Q: What does ML-r²SCAN+rVV10 give for monolayer PtS₂/ZrSiTe?
A: The work of adhesion W_adh for rigid separation is 0.27 J/m².

Task: estimate the ML-r²SCAN+rVV10 result for monolayer WSi₂N₄/NbC (100).
Answer: work of adhesion W_adh for rigid separation 0.43 J/m²

Task: estimate the ML-r²SCAN+rVV10 result for monolayer WSSe (Se side down)/Rh (111).
Answer: work of adhesion W_adh for rigid separation 1.23 J/m²

Task: estimate the ML-r²SCAN+rVV10 result for monolayer SnS2 on Ru(0001).
Answer: work of adhesion W_adh for rigid separation 6.29 J/m²

Task: estimate the ML-r²SCAN+rVV10 result for monolayer HfSe₂/Pd (100).
Answer: work of adhesion W_adh for rigid separation 1.36 J/m²

Task: estimate the ML-r²SCAN+rVV10 result for monolayer MoSSe (Se side down)/IrTe₂.
Answer: work of adhesion W_adh for rigid separation 0.32 J/m²

Task: estimate the ML-r²SCAN+rVV10 result for monolayer α-In₂Se₃ (tetrahedral In down)/Ca₂N.
Answer: work of adhesion W_adh for rigid separation 3.06 J/m²

Task: estimate the ML-r²SCAN+rVV10 result for monolayer α-In₂Se₃ (tetrahedral In down)/NbC (100).
Answer: work of adhesion W_adh for rigid separation 0.48 J/m²

Task: estimate the ML-r²SCAN+rVV10 result for monolayer PtS₂/Al (100).
Answer: work of adhesion W_adh for rigid separation 0.82 J/m²

Task: estimate the ML-r²SCAN+rVV10 result for monolayer MoS₂/TiC (100).
Answer: work of adhesion W_adh for rigid separation 0.47 J/m²

Q: What does ML-r²SCAN+rVV10 give for monolayer ZrS2 on Au(111)?
A: The work of adhesion W_adh for rigid separation is 0.62 J/m².

Task: estimate the ML-r²SCAN+rVV10 result for monolayer WSi2N4 on Ru(10-11).
Answer: work of adhesion W_adh for rigid separation 0.61 J/m²

Q: What does ML-r²SCAN+rVV10 give for monolayer MoSi₂N₄/1T-TaS₂?
A: The work of adhesion W_adh for rigid separation is 0.31 J/m².

Q: What does ML-r²SCAN+rVV10 give for monolayer GaS/TaN (110)?
A: The work of adhesion W_adh for rigid separation is 2.82 J/m².

Q: What does ML-r²SCAN+rVV10 give for monolayer BiOI/TiTe₂?
A: The work of adhesion W_adh for rigid separation is 0.22 J/m².

Task: estimate the ML-r²SCAN+rVV10 result for monolayer PtS₂/CuZn (110).
Answer: work of adhesion W_adh for rigid separation 0.99 J/m²

Q: What does ML-r²SCAN+rVV10 give for monolayer WSSe (Se side down) on Ag(110)?
A: The work of adhesion W_adh for rigid separation is 0.67 J/m².

Task: estimate the ML-r²SCAN+rVV10 result for monolayer GaSe on Cu3Au(111).
Answer: work of adhesion W_adh for rigid separation 0.56 J/m²

Task: estimate the ML-r²SCAN+rVV10 result for monolayer PtSe₂/RuAl (110).
Answer: work of adhesion W_adh for rigid separation 1.81 J/m²

Task: estimate the ML-r²SCAN+rVV10 result for monolayer WSe₂/NbS₂.
Answer: work of adhesion W_adh for rigid separation 0.36 J/m²

Task: estimate the ML-r²SCAN+rVV10 result for monolayer GaSe/Os (0001).
Answer: work of adhesion W_adh for rigid separation 0.99 J/m²

Task: estimate the ML-r²SCAN+rVV10 result for monolayer InSe on RuO2(110).
Answer: work of adhesion W_adh for rigid separation 0.35 J/m²

Task: estimate the ML-r²SCAN+rVV10 result for monolayer MoSe2 on Mo(100).
Answer: work of adhesion W_adh for rigid separation 2.01 J/m²

Task: estimate the ML-r²SCAN+rVV10 result for monolayer BiOI/TaC (100).
Answer: work of adhesion W_adh for rigid separation 0.48 J/m²

Task: estimate the ML-r²SCAN+rVV10 result for monolayer α-In₂Se₃ (octahedral In down)/ZrC (100).
Answer: work of adhesion W_adh for rigid separation 0.70 J/m²

Task: estimate the ML-r²SCAN+rVV10 result for monolayer MoSe2 on Ti2CCl2.
Answer: work of adhesion W_adh for rigid separation 0.29 J/m²

Task: estimate the ML-r²SCAN+rVV10 result for monolayer InSe/ZrN (100).
Answer: work of adhesion W_adh for rigid separation 1.70 J/m²

Q: What does ML-r²SCAN+rVV10 give for monolayer MoSSe (S side down) on Zr(0001)?
A: The work of adhesion W_adh for rigid separation is 3.19 J/m².

Q: What does ML-r²SCAN+rVV10 give for monolayer α-In2Se3 (tetrahedral In down) on MoSi2(110)?
A: The work of adhesion W_adh for rigid separation is 1.41 J/m².

Q: What does ML-r²SCAN+rVV10 give for monolayer PdSe2 on Rh(100)?
A: The work of adhesion W_adh for rigid separation is 3.09 J/m².

Task: estimate the ML-r²SCAN+rVV10 result for monolayer PbI₂/TaN (110).
Answer: work of adhesion W_adh for rigid separation 2.37 J/m²

Q: What does ML-r²SCAN+rVV10 give for monolayer PdSe2 on NbC(100)?
A: The work of adhesion W_adh for rigid separation is 1.24 J/m².